Machine-learning estimates, not calculations

crystal	method	remark	result
Pm$\bar{3}$m BaNbO$_{3}$(110) deposited on P4/nmm ThOTe(001)	ML-r2SCAN+rVV10	this method failed a lab check: work of separation	interface separation energy 0.54 J m-2
Zr(0001) on Ta-ended TaN(10−11) (tungsten carbide structure)	ML-r2SCAN+rVV10	this method has passed no lab check, and failed one on pairs that react	work of interfacial separation per unit area 4.33 J m-2
P2$_{1}$3 RhSi(111) deposited on R$\bar{3}$m La$_{2}$GeI$_{2}$(0001)	ML-r2SCAN+rVV10	this method failed a lab check: work of separation	interface separation energy 0.67 J m-2
C2/m TiO(001) deposited on P$\bar{3}$m1 BaMg$_{2}$Sb$_{2}$(0001)	ML-r2SCAN+rVV10	this method failed a lab check: work of separation	interface separation energy 1.2 J m-2
Cmcm FeAl$_{6}$(001) deposited on I4/mmm Pt$_{2}$Si(101)	ML-r2SCAN+rVV10	-	interface separation energy 3.03 J m-2
Re(0001) deposited on La-terminated La$_{2}$SiO$_{5}$(010) (X1 oxyorthosilicate type)	ML-r2SCAN+rVV10	this method failed a lab check: a work of adhesion's change between two substrates	work of interfacial separation per unit area 1.19 J m-2
Pnnm CuSe$_{2}$(010) deposited on P4$_{2}$/mnm MgSb$_{2}$O$_{6}$(001)	ML-r2SCAN+rVV10	this method failed a lab check: work of separation	interface separation energy 0.54 J m-2
Pm$\bar{3}$n V$_{3}$Si(100) deposited on Cmc2$_{1}$ MoP$_{2}$(010)	ML-r2SCAN+rVV10	-	interface separation energy 3.4 J m-2